Estimates from a network trained on simulations (not simulated directly):

compound; symmetry; system; method; remark; transition level ε(−1/0) measured from the VBM [eV]
ZnSiN2; No. 166; nitrogen self-interstitial; ML-HSE; further charges may be stable; 1.59
LiNa2BO3; No. 59; beryllium atom occupying a boron lattice site; ML-r2SCAN with HSE06 band edges; further charges may be stable; 2.19
MgCd2S3; No. 9; sulfur-on-cadmium antisite; ML-r2SCAN with HSE06 band edges; further charges may be stable; 1.95
Ag3AsS4; Pmn21; N on S's site; ML-HSE; further charges may be stable; 0.58
wolframite InNbO4; -; nitrogen atom occupying an oxygen lattice site; ML-r2SCAN with HSE06 band edges; further charges may be stable; 2.11
Na2InGaO4; No. 164; sodium monovacancy; ML-r2SCAN with HSE06 band edges; further charges may be stable; 1.05
Cu2AlBSe4; No. 82; tellurium atom occupying a copper lattice site; ML-r2SCAN with HSE06 band edges; further charges may be stable; 1.31
SnGe7Te8; No. 160; copper atom occupying a germanium lattice site; ML-r2SCAN+rVV10 with HSE06 band edges; further charges may be stable; 0.00
AsGeO3; No. 162; carbon atom occupying an oxygen lattice site; ML-HSE; further charges may be stable; 1.90
Hf2N2S; P-3m1; Co on Hf's site; ML-r2SCAN with HSE06 band edges; further charges may be stable; 0.27
Zn2SnSiAs4; No. 82; silver atom occupying a tin lattice site; ML-HSE; further charges may be stable; 0.22
ZnS; No. 216; sulfur monovacancy; ML-DD-RSH-CAM; further charges may be stable; 3.63